Estimates from a network trained on simulations for known or invented materials (not simulated directly)

[ML-HSE06] Na2W2O7 [Cmce]: predicted band gap = 5.38 eV
[ML-HSE06] melt-quenched amorphous Se₀.₆Sb₀.₂₄Ga₀.₀₉As₀.₀₇ (remark: a learned potential made the glass): predicted gap without tail states = 1.94 eV